Surrogate-model predictions for possibly hypothetical materials (not calculations):

| formula | space group | case | theory | remark | charge-state transition level (+/0) under the CBM [eV] |
|---|---|---|---|---|---|
| monoclinic GaAlTa$_2$O$_8$ | C2/m, No. 12 | O-site N | ML-r2SCAN with HSE06 band edges | further charges may be stable | 4.0 |